Surrogate-model predictions

- monoclinic hafnium oxide, defect pair of the oxygen vacancy and nickel at an interstitial site: estimated HSE06 binding energy (positive if they attract) (between neutral defects) 1.09 eV
- 4H-silicon carbide [P6₃mc], defect pair of substitutional silver on the carbon site and substitutional scandium on the silicon site: estimated HSE06 (remark: shallow levels aren't counted) transition level above valence band (-2/-3) 2.86 eV
- monoclinic zirconia, defect pair of substitutional iodine on the oxygen site and substitutional scandium on the zirconium site: surrogate HSE06 binding energy (positive if they attract) (Fermi level at the host's own trapped hole's level) 0.98 eV
- bixbyite In2O3 [Ia-3], Hf on In's site next to Sn on In's site: ML-predicted HSE06 binding energy (positive if they attract) (between neutral defects) -0.34 eV
- monoclinic gallium oxide, defect pair of substitutional lutetium on the gallium site and substitutional sulfur on the oxygen site: ML-predicted HSE06 binding energy (positive if they attract) (Lu_Ga(0) + S_O(+4) + h⁺ → Lu_Ga–S_O(+5)) 0.2 eV
- alpha-alumina [R-3c], defect pair of substitutional tin on the aluminum site and the aluminum vacancy: surrogate HSE06 (remark: shallow levels aren't counted) transition level above valence band (+1/0) 1.12 eV
- MoS2 [P63/mmc], Ta migration by the interstitial mechanism, bulk 2H, charge +1: ML-r2SCAN migration barrier 1.5 eV